{"formula": "TiIr₃/Ga₂AsSb(110) contact", "xc": "ML-r2SCAN with HSE06 band edges", "remark": "this method failed a lab check", "n-type barrier height [eV]": 0.1}
{"formula": "BeAu/3C-SiC(110) contact", "xc": "ML-r2SCAN with HSE06 band edges", "remark": "this method failed a lab check", "n-type barrier height [eV]": 0.7}
{"formula": "VP₄/SiGe(100) contact", "xc": "ML-r2SCAN with HSE06 band edges", "remark": "this method failed a lab check", "n-type barrier height [eV]": 0.6}
{"formula": "WIr/Ga₂AsP(001) contact", "xc": "ML-r2SCAN with HSE06 band edges", "remark": "this method failed a lab check", "n-type barrier height [eV]": 1.0}